Properties predicted by machine learning for possibly hypothetical materials (not simulated directly):

Q: What does ML-r²SCAN+rVV10 give for Ir(111) [Fm-3m] on Cs2SnCl6(110) [Fm-3m] (remark: this method failed a lab check)?
A: The work of separation is 0.5 J/m².

Task: estimate the ML-r2SCAN result for a-Si-Al-Ta-O (cation ratio Si:Al:Ta = 52:43:5) (remark: a learned potential made the glass).
Answer: estimated gap with tail states 4.3 eV

Task: estimate the ML-r2SCAN result for Sr7In3O2 in Cmmm.
Answer: plasma frequency 2.3 eV

Task: estimate the ML-r2SCAN result for the Li2CaIn2As2Rh5(112) surface in Cm.
Answer: surface energy 1.1 J/m²